Estimated by a model fitted to DFT

| Formula | Symmetry | System | Theory | Pair binding energy at total charge -2 [eV] |
|---|---|---|---|---|
| HfO2 | Pca21 | one Nb atom in place of a host Hf atom as a nearest neighbour of Mo occupying one Hf site | ML-predicted HSE06 | 0.1 |